## HfMo<sub>2</sub>O<sub>8</sub> (P-3m1, trigonal)
ML-HSE06 hybrid DFT results
electronic polarisability: 18.5 Å³ per formula unit

## CsKCo2Rh2F12 (P312)
ML-r2SCAN+U and HSE06 results
electronic polarisability: 21.8 Å³ per formula unit

## FNTi (R-3m, rhombohedral)
ML-r2SCAN and r2SCAN+rVV10 results
electronic polarisability: 5.29 Å³ per formula unit

## O<sub>5</sub>SiSrTi (C2/c, monoclinic)
ML-r2SCAN meta-GGA results
electronic polarisability: 11.9 Å³ per formula unit

## NaYO2 (P21/c)
ML-HSE06 hybrid DFT results
electronic polarisability: 5.51 Å³ per formula unit

## MgNiO<sub>6</sub>S<sub>2</sub> (Cmc2<sub>1</sub>, orthorhombic)
ML-r2SCAN+U and HSE06 results
electronic polarisability: 11.3 Å³ per formula unit

## Ag<sub>2</sub>BaCo<sub>2</sub>F<sub>8</sub> (P-1, triclinic)
ML-r2SCAN+U and HSE06 results
electronic polarisability: 15.6 Å³ per formula unit

## TlAlO3 (R-3)
ML-r2SCAN and r2SCAN+rVV10 results
electronic polarisability: 7.4 Å³ per formula unit

## KORb (C2/m, monoclinic)
ML-r2SCAN meta-GGA results
electronic polarisability: 6.58 Å³ per formula unit

## MgO<sub>8</sub>S<sub>2</sub>Sr (P-3m1, trigonal)
ML-HSE06 hybrid DFT results
electronic polarisability: 11.8 Å³ per formula unit

## GeOSZn (P2<sub>1</sub>/m, monoclinic)
ML-HSE06 hybrid DFT results
electronic polarisability: 10.2 Å³ per formula unit

## CuInO<sub>6</sub>Pt (P4<sub>2</sub>nm, tetragonal)
ML-HSE06 hybrid DFT results
electronic polarisability: 20.0 Å³ per formula unit

## langasite-type Al<sub>3</sub>Ca<sub>3</sub>O<sub>14</sub>Si<sub>2</sub>Ta
ML-r2SCAN meta-GGA results
electronic polarisability: 26.9 Å³ per formula unit

## C3H5Br5O3Al (Cc)
ML-HSE06 hybrid DFT results
electronic polarisability: 27.2 Å³ per formula unit

## CsNH2SO3 (P21/c)
ML-HSE06 hybrid DFT results
electronic polarisability: 8.7 Å³ per formula unit

## F<sub>7</sub>PaRb<sub>2</sub> (Fmm2, orthorhombic)
ML-r2SCAN meta-GGA results
electronic polarisability: 12.5 Å³ per formula unit